Output of a DFT surrogate (not calculations)

ML-DFT (r2SCAN) run on Zr₃PdNi₂Zn₂In in Amm2, orthorhombic finished: interband contribution to ε_2 at 1.5 eV = 23.4
ML-r2SCAN, against HSE06's band edges run on Cs₃LiCu₂Te₂S in Cmcm, orthorhombic, substitutional Ni on the Cu site (Ni_Cu) finished: depth of the defect's deepest level from the nearer band edge = 0.75 eV